Machine-learning estimates, not calculations

Crystal  System  Method  Remark  Thermodynamic +2/0 level above the valence band [eV]
monoclinic HfO2  1NN complex of a single O interstitial with one Cu atom in an interstitial position  ML-HSE06  shallow levels aren't counted  1.87